Approximate values: calculated results with some random noise added.

Applied to a substitutional Hf impurity at the Y site next to H at an interstitial site in cubic O₃Y₂, approximate HSE06 gives the metastable (+2/+1) charge transition level below the CBM as 0.4 eV.
The approximate r²SCAN functional places the impurity energy at the interface relative to the Si interior for B incorporated on Ge or Si sites at the boundary between the Si₀.₅Ge₀.₅ layer and the underlying Si(001) (areal density 1.69 × 10¹⁴ cm⁻²) (remark: the alloy is an ordered stand-in) at -0.15 eV.
The value we adopt for the approximate r²SCAN+rVV10 with HSE06 band edges electron barrier from PtSTe into PtSeTe of 1L-PtSeTe/1L-PtSTe is about -0.11 eV.
This section concerns a substitutional Al impurity at the Zr site next to a substitutional N impurity at the O site in monoclinic O₂Zr (P2₁/c) (remark: the host may rearrange around Al_Zr–N_O(0)), whose metastable (0/-1) charge transition level below the CBM in approximate HSE06 is about 2.52 eV.
The approximate LDA (Quantum ESPRESSO, on a learned potential's structure) result for the energy of segregation per defect of a Σ13(510) grain boundary in rhodium with one boron atom occupying interstice 3 and another replacing the host atom at the compressed site is -1.5 eV.
Going by approximate HSE06, the 3D migration barrier for interstitial W (Wᵢ) diffusion in tetragonal O₃SrTi (I4/mcm, q=+6) (remark: In r2SCAN a form with the displaced host atom further from the guest, or the host further rearranged, lies up to 0.1 eV below the lowest compact form) should be about 3.5 eV.
In the case of 1L-W₀.₅Mo₀.₅S₂/1L-HfSeS (remark: this method failed a lab check: barrier for holes), the hole barrier from HfSeS into Mo₀.₅W₀.₅S₂ from approximate r²SCAN+rVV10 with HSE06 band edges is about -0.07 eV.
This section concerns a substitutional Mg impurity at the Hf site next to H at an interstitial site in HfO₄Zr (Pc, modeled as an ordered alloy) (remark: the host may rearrange around Mg_Hf(0)), whose binding energy of the complex (positive means attraction) for neutral pair from neutral constituents in approximate HSE06 is about 5.0 eV.
With exchange and correlation described by approximate HSE06, the E(dopant in In₀.₅Ga₀.₅P) − E(dopant in GaAs) for the Cd-on-Ga or Cd-on-In substitutional defect at the interface of In₀.₅Ga₀.₅P on (001) GaAs (areal density 1.56 × 10¹⁴ cm⁻²) is about 0.21 eV.
For a system consisting of I4/mmm La2O2Te(102) on P-3m1 La2O2Se(01-11), the approximate r²SCAN+rVV10 with HSE06 band edges electron barrier from La₂O₂Se into La₂O₂Te is 0.33 eV.
What does approximate r²SCAN give for the 3D migration barrier of interstitial Mg (Mgᵢ) diffusion in ordered zinc blende GeSi (F4̄3m, q=+2)? 1.51 eV.
For the binding energy of the complex (positive means attraction) for (O_N-Vac_Si)′′′ formed from O_N• + Vac_Si′′′′ for an O antisite on the N site next to a Si vacancy defect in sinoite (N₂OSi₂) (remark: O_N–v_Si(-3) may not be converged; O_N–v_Si can rearrange into a lower defect; v_Si(-4) may not be converged; v_Si can rearrange into a lower defect), the approximate HSE06 value is 5.53 eV.
The approximate r²SCAN prediction for the lowest total energy found for defects 3.61 Å apart minus that of the nearest pair in the 0 charge state of a substitutional P impurity at the C site next to a substitutional Sc impurity at the Si site in 4H-CSi (P6₃mc) is about 0.15 eV.
Within the approximate r²SCAN approximation, the 3D migration barrier for migration of the Ru_Pt–Vac_Pt pair in Pt (remark: The final single points moved r2SCAN's barrier by -0.27 eV, so it depends on the k-points, or on which electronic state a run finds) takes the value about 1.4 eV.
In the case of Al (111) on an As₂Se₃ (010) substrate (remark: this method failed a lab check: a barrier's change between two metals on one substrate), the n-type Schottky barrier from approximate r²SCAN+rVV10 with HSE06 band edges is 0.8 eV.
